Learned estimates of DFT results for known or invented materials.

ML-r²SCAN+rVV10 run on orthorhombic Mo₂C(010) on a cubic Mg₂Sn(111) substrate finished: smallest cross-interface atomic separation = 2.2 Å
ML-DFT (r2SCAN) run on Ga-Cu-Pd compound Ga₁₅Cu₄Pd₂₄ in Pcc2 finished: volume-normalised absorption cross-section of a small spherical particle in water over 400–700 nm = 21 μm²/μm³
ML-r²SCAN+rVV10 and r²SCAN run on RbNdSe2 in R-3m finished: frequency of the strongest IR mode = 124 cm-1
ML-r²SCAN+rVV10 shifted to the HSE06 gap run on Y2W2SeS10 in R-3m finished: zero-frequency electronic refractive index = 2.8
ML-DFT (r2SCAN) run on NbPtAs₂ (niobium platinum arsenide) in P4/nmm finished: N(EF) = 0.39 per eV per atom
ML-DFT (r2SCAN) run on Sr₂Si₄Sb₂Au in Imm2 finished: universal elastic anisotropy (AU) = 1.2
ML-DFT (r2SCAN) run on Pd5AuHg4 in I4 finished: −Re(ε)/Im(ε) at a wavelength of 633 nm = 0.4
ML-r²SCAN+U run on Ra2Ca2NbCuF14 in P4mm finished: max. atomic-sphere spin moment ms = 0.8 Bohr magnetons